Rough figures, taken from calculations and perturbed at random

alpha-Al2O3, interstitial O paired with interstitial O by approximate HSE06 => thermodynamic charge transition level (0/-2) from the valence band 4.8 eV
baddeleyite-type HfO2, Zr substituting for Hf next to a Zr_Hf substitution by approximate HSE06 => ε(0/-1) referenced to the valence band edge 5.7 eV